Machine-learning estimates, not calculations

Formula, Theory, Remark, Work of separation (WoS) [J m⁻²]
I4/mmm In(001) on P-3m1 ZrSe2(0001), surrogate r²SCAN+rVV10, this method failed a lab check: work of separation, 0.5
cubic DyH2(111)/orthorhombic PdSi(111) junction, surrogate r²SCAN+rVV10, -, 2.2
orthorhombic NiSi(001)/cementite-type Cr3C(010) junction, surrogate r²SCAN+rVV10, -, 4.7
TiSi2(010) (Cmcm)/anti-Ruddlesden-Popper Ca4P2O(001) junction, surrogate r²SCAN+rVV10, this method failed a lab check: work of separation, 1.2